Properties predicted by machine learning for known or invented materials

ML-r2SCAN run on YLa3Al8 [#160] finished: imaginary part of the dielectric constant at a wavelength of 633 nm = 30.8
ML-r2SCAN run on Ni2LiTe [#57] finished: imaginary part of the dielectric constant at a wavelength of 633 nm = 13.6
ML-r2SCAN run on Ba4PdAu3 [#25] finished: imaginary part of the dielectric constant at a wavelength of 633 nm = 9.7
ML-r2SCAN+rVV10 run on LaAm4Te5 [Immm] finished: imaginary part of the dielectric constant at a wavelength of 633 nm = 4.3